{"formula": "ScCu₄PAl₂", "sg": "R-3m", "xc": "ML-DFT (r2SCAN)", "mean interband ε2 from 800 to 2500 nm": 27.0}